These calculated values have been blurred a little, so none is exact

[approximate HSE06] polar orthorhombic HfO2 (Pca21), Al-on-Hf substitution as a nearest neighbour of the Al-on-Hf substitution: binding energy when E_F lies at mid-gap = 0.09 eV